amorphous Al69Sb27Mg4 oxide by ML-r²SCAN+rVV10 (remark: a learned potential made the glass) => formation energy -2.66 eV/atom